# Output of a DFT surrogate for real and hypothetical materials (not calculations)

## Bi (elemental bismuth) in R-3m, isolated Zn solute atom
ML-r2SCAN+rVV10 results
heat of solution from its element: 0.89 eV